Learned estimates of DFT results for known or invented materials:

Task: estimate the ML-DFT (r2SCAN) result for V2Se3 (Im-3).
Answer: estimated band gap 0.0 eV

Task: estimate the ML-DFT (r2SCAN) result for GaLu3O6 (#36).
Answer: effective mass of electrons 0.4 m_e